Estimates, from a fitted model

# ML-estimated bandgap [eV]; ML-estimated point of fusion [kelvin]; ML-estimated static dielectric constant; ML-estimated volume per atom [Å³]
Ag₂In₈BaCs₄Se₁₆: 1.84 1113 10.3 32.2
LaGdSe₃ (Pnma): 1.47 1801 21.5 26.7
OsSi₃P₃: 1.69 1651 18.1 16.16
SnCdAg₂Te₄: 0.70 923 12.0 32.6
CeHg3N3: 1.09 1100 23.3 17.10
Mg₀.₉Ca₀.₁S: 4.86 1847 14.6 18.26
Ba3Sn2: 0.24 1335 23.7 41.9
Mg₂.₇Ca₀.₃As₂: 1.70 1631 15.0 22.7
As₀.₉₂P₀.₀₈: 0.66 779 20.0 22.4
H4RhC2S2N3: 2.85 507 4.95 13.26
Ba₂B₀.₇₅Al₀.₂₅NbO₆: 3.54 1931 21.2 14.01
Nb₃TiHf₃K₅S₁₈: 1.25 1304 30.9 23.9
KO0.7S3.3SnY (P21): 2.78 1187 10.7 25.2
Dy₂S₂.₈Se₀.₂ (Pnma): 2.66 1904 17.3 22.5
Er0.9985Ce0.0015AlO3: 7.88 2187 15.6 10.08
AuGe₅Te₈: 0.57 743 38.8 28.9
IrRb₂Br₆ (Fm3̄m): 1.49 756 6.7 31.4
SnCu₂BeTe₄: 0.85 1058 13.2 26.4
Pb₀.₁₈Ge₀.₈₂Se: 0.93 823 39.2 24.6
Hg₀.₆Se₀.₄: 0.93 746 25.2 26.6
NbLaSr₂O₆: 3.99 2433 32.7 14.84
InSb₀.₂₃As₀.₇₇: 0.21 1028 15.5 29.2
Nd₀.₉₈Ce₀.₀₂Zn₃P₃: 0.48 1491 21.8 20.0
Rb₂CaMo₂O₆ (R3̄m): 1.33 1472 13.0 14.74